ML-r²SCAN+rVV10 predicts that amorphous silicon potassium oxide (Si0.61K0.39O1.415) (remark: a learned potential made the glass) has an energy of formation ΔE_f of -2.8 eV atom⁻¹.
ML-r²SCAN+rVV10 gives SiO2(10-10) [P3221] covered by Y5Si3(0001) [P63/mcm] (remark: this method failed a lab check) a work of separation per unit area of 3.2 J/m².
an ML model of a dielectric-dependent hybrid with spin–orbit coupling predicts that β-Al1.5In0.5O3/β-AlIn0.5Ga0.5O3 on β-AlGaO3(010) (remark: this method failed a lab check) has a conduction band discontinuity ΔE_c (positive if higher in β-AlIn0.5Ga0.5O3) of -0.8 eV.
ML-r²SCAN gives PdCuGa2 (Cmcm) a bare plasma frequency ω_pl of 6.5 eV.
ML-r²SCAN gives ordered Sr2.5Ca0.5Bi2 (Pmc21) a high-frequency dielectric constant ε_∞ (r2SCAN) of 10.
ML-r²SCAN+rVV10 gives amorphous H32Co21N21C26 at 2.561 g/cm³ (remark: a learned potential made the glass) an energy of formation ΔE_f of 0.1 eV atom⁻¹.
ML-r²SCAN predicts that Bi4Ge6O17Se (R-3) has an effective mass of holes of 6 m₀.
ML-r²SCAN with HSE06's shift predicts that amorphous Fe64Ca36 oxynitride with 30% N (remark: a learned potential made the glass; this method failed a lab check) has an estimated band gap energy by the Tauc method of 3.4 eV.
ML-r²SCAN with HSE06 band edges gives the C_N defect in Ca(N3)2 (Fddd) (remark: further charges may be stable) an acceptor level (0/1−) above E_v of 1.9 eV.
ML-r²SCAN gives Ca2Zr3O8 (C2/m) a static dielectric constant ε_0 of 17.
ML-r²SCAN gives the (001) surface of LaYMn2Si2 (P4mm) a WF of 2.4 eV.
ML-r²SCAN+rVV10 gives amorphous tantalum titanium oxide (Ta0.74Ti0.26O2.37) (remark: a learned potential made the glass) a ρ of 6.8 g cm⁻³.